Machine-learning estimates for materials that may not exist (not first-principles results):

Calculations on the (101) surface of Zr5Sn3 (space group I4/mcm) with ML-DFT (r2SCAN) yield a WF of 3.82 eV.
With ML-r2SCAN+U, we obtain for NbTeO4 (space group P-42_1m) a ΔH_f of -2.03 eV atom⁻¹.
Calculations on ErGa2 on Ge(001) with ML-DFT (r2SCAN) yield a γ_int of 0.40 J m⁻².
Calculations on O vacancy in Sr2InGaO5 (space group Imma) (in the growth that favours it most) with ML-r2SCAN with HSE06 band edges (remark: further charges may be stable) yield a formation energy with the Fermi level at midgap of 0.25 eV.
With ML-DFT (r2SCAN), we obtain for Ca4YScNi18 (space group Pnma) an unscreened plasma frequency of 2.67 eV.
Calculations on Gd3Si2S8Br (space group Cmm2) with ML-hybrid DFT (HSE06) yield a predicted E_gap of 3.52 eV.
With ML-DFT (r2SCAN), we obtain for amorphous Ga-Ti-Ge-O (cation ratio Ga:Ti:Ge = 60:29:11) (remark: a learned potential made the glass) an ε_s of 14.0.
With ML-r2SCAN+rVV10, we obtain for a neutral missing tellurium atom in Ba4YAsTe4 (space group I4/m) (Te-rich conditions) an E_form of 4.29 eV.
With ML-r2SCAN+rVV10, we obtain for ordered Cd0.5Zn0.5Se (space group P-4m2) a shear modulus G of 20.4 GPa.
Calculations on amorphous Bi-Al-Te-O (cation ratio Bi:Al:Te = 62:28:10) with ML-r2SCAN with HSE06's shift (remark: a learned potential made the glass; this method failed a lab check) yield a predicted Tauc gap energy E_T of 3.42 eV.
Calculations on MgZn2Ag (114) (space group I4/mmm) with ML-DFT (r2SCAN) yield a WF of 4.09 eV.
With ML-DFT (r2SCAN), we obtain for the Rh2Sb/AlN(000-1) interface a γ_int of 2.24 J m⁻².
With ML-r2SCAN+rVV10 with HSE06 band edges, we obtain for tetragonal HfS2(100) covered by cubic SrF2(111) a valence band offset of SrF2 with respect to HfS2 of -3.98 eV.
Calculations on Sn(100) on Ga2O3(100) (β-gallia structure) with ML-r2SCAN+rVV10 with HSE06 band edges yield an electron Schottky barrier of 0.50 eV.
Calculations on C14H8I2N4 (space group Pca2_1) with ML-r2SCAN+rVV10 yield a shear modulus G of 5.2 GPa.
With ML-r2SCAN+rVV10, we obtain for BaCaNiGa (space group R3m) a predicted E_gap of 0.00 eV.
Calculations on CuAg4Ga4 (space group I4/mmm) with ML-DFT (r2SCAN) yield a predicted E_gap of 0.00 eV.
With ML-DFT (r2SCAN), we obtain for TaFe2Cr3 (space group P-3m1) a shear modulus G of 94 GPa.
With ML-r2SCAN+rVV10 with HSE06 band edges, we obtain for cubic CdSe(110) covered by orthorhombic SrH2(011) a valence band offset of SrH2 with respect to CdSe of -1.03 eV.
Calculations on KBaBr3 (space group Pnma) with ML-r2SCAN+rVV10 and HSE06 yield an optical dielectric constant of 2.82.
Calculations on CaCr2Re4O12 (space group Pmm2) with ML-hybrid DFT (HSE06) yield a predicted E_gap of 0.39 eV.
With ML-r2SCAN with HSE06 band edges, we obtain for antisite sulfur on the copper sublattice in CuGaSnS4 (space group I-4) (in the growth environment that most promotes this defect) (remark: further charges may be stable) a formation energy with the Fermi level at midgap of 1.98 eV.
With ML-r2SCAN with hybrid band edges, we obtain for the amorphous Mg2Pr2O5/Ge interface (remark: a learned potential made the glass; this method failed a lab check; 4f levels left out) a conduction-edge offset (barrier for electrons) of 2.61 eV.
Calculations on a missing zirconium atom in W2ZrSe6 (space group P-6m2) with ML-hybrid DFT (HSE06) (remark: further charges may be stable) yield a (0/−1) CTL above the VBM of 0.38 eV.